| crystal | symmetry | system | theory | remark | result |
|---|---|---|---|---|---|
| Hf2ZrAl | P63/mmc | - | ML-DFT-r2SCAN | - | bulk modulus B0 106 GPa |
| Sb4Se3 | R-3m, no. 166 | (01-18) slab | ML-r2SCAN+rVV10 | - | electron work function 4.35 eV |
| Pd(SO4)2 | C2/m, no. 12 | for T = 300 K | ML-r2SCAN+rVV10 | - | kL (no isotope scattering) 4.5 W m⁻¹ K⁻¹ |
| La2AgSb4 | P-4m2, no. 115 | - | ML-r2SCAN+rVV10 | - | plasma frequency ωp 4.46 eV |
| aluminum antimonide (AlSb) | R3, no. 146 | Ca incorporated on the Al sublattice (CaAl) | ML-r2SCAN with HSE06 band edges | further charges may be stable | transition level ε(1+/0) measured from the VBM 0.07 eV |
| ZnZrNb2O8 | P2 | Al on Zn's site | ML-r2SCAN with HSE06 band edges | further charges may be stable | transition level ε(1+/0) measured from the VBM 4.13 eV |
| Y4CaOSe6 | P63mc, no. 186 | - | ML-DFT-HSE06 | - | estimated band-gap energy 2.81 eV |
| PdSeCl2 | P-1 | - | ML-r2SCAN+rVV10 | - | lattice contribution to the thermal conductivity at 300 K (directional average, single isotope per element, r2SCAN + BTE) 3.14 W m⁻¹ K⁻¹ |